monolayer PtTe2 on Hf(0001)
functional: ML-r2SCAN+rVV10
unrelaxed W_sep: 2.0 J/m^2

tetragonal ZrTi2Ge [I-4], (100) slab
functional: an ML model of the study of adsorption in HSE06+D4 (starting from r2SCAN's structures)
ΔE_ads of Cl (HSE06-D4): -3.2 eV

monoclinic CaFeZrNbO7 [Cc]
functional: ML-r2SCAN+U and HSE06
high-frequency dielectric constant: 4.6

orthorhombic YPd2Cu2Ag [Imm2]
functional: ML-r²SCAN
predicted energy band gap: 0.0 eV

rhombohedral Ir2(MoO4)3 [R-3]
functional: ML-r²SCAN
incompressibility: 38 GPa

Ru4InAs3 [P4/mmm], (001) surface
functional: ML-r²SCAN
WF: 4.3 eV

La2InGa16 [R3m]
functional: ML-r²SCAN
Drude plasma energy ħΩ_p: 4.6 eV

trigonal ThMo3Se4 [P-3m1]
functional: ML-r²SCAN
incompressibility: 84 GPa

hexagonal Nb5Pt6 [P63/mcm], Pt diffusion via vacancies, path: the easiest
functional: ML-r2SCAN on a learned potential's paths
migration barrier: 2.0 eV

PdSb2 on GaSb(100)
functional: ML-r2SCAN with HSE06 band edges
remark: this method failed a lab check
Schottky barrier Φ_n: 0.5 eV

Mg5Ga10Pt3Au6 [Pnnm]
functional: ML-r²SCAN
Drude plasma energy ħΩ_p: 4.7 eV

ScAlV2Cd4O12 [P21/c], temperature: 300
functional: ML-r²SCAN
average LTC at 300 K excluding isotope scattering, from r2SCAN Boltzmann transport calculations: 1.8 W/(m K)

hexagonal palladium [P6/mmm], isolated Co solute atom
functional: ML-r²SCAN
solution energy E_sol (elemental solute reference): -0.2 eV

amorphous Ga49Sb14Se30Te7
functional: ML-r2SCAN+D3
remark: a learned potential made the glass
predicted bandgap without tail states: 1.5 eV

Ca5Ge2N6 [C2/c], K on Ge's site
functional: an ML model of the study of a defect (r2SCAN, against HSE06's band edges)
remark: further charges may be stable
defect formation energy E_f (E_F at midgap, most favorable chemical potentials): 3.7 eV

hexagonal Sr3YP3 [P63/m], (0001) slab
functional: ML-RPBE
RPBE adsorption energy of CH3: 1.0 eV

orthorhombic Y2BiFeO7 [Imma], (013) slab, from the bulk band edges
functional: ML-r2SCAN+U
E_vac − E_VBM: 6.0 eV

CsRbPdF6 [P63/mmc]
functional: ML-HSE06
high-frequency dielectric constant: 2.3

YScCl3F3 [Pnma]
functional: ML-DD-RSH-CAM with spin-orbit coupling
predicted energy band gap: 7.9 eV

hexagonal Ge2Sn3 [P63/mmc]
functional: ML-r²SCAN
formation energy from the elements: 0.1 eV/atom

trigonal Ac2S2Se [P-3m1]
functional: ML-r²SCAN
average LTC at 300 K excluding isotope scattering, from r2SCAN Boltzmann transport calculations: 5 W/(m K)

tetragonal Ca3TlI2Br5 [P42/mcm]
functional: ML-HSE06
high-frequency dielectric constant: 3.5

orthorhombic Sc2TaTi2C4 [Pnma]
functional: ML-r²SCAN
predicted energy band gap: 0.0 eV

monoclinic Ge2SiN4 [P21/c], (010) slab
functional: ML-r²SCAN
E_surf: 1.9 J/m^2